Estimates, from a fitted model

ML-estimated lattice thermal conductivity [W/mK]
Ge6PdRu: 2.3
GdNiSb3: 2.1
Cs2Sr3Zn8Sb8: 1.0
MgTi(PtSb)2 (space group No. 216): 3.5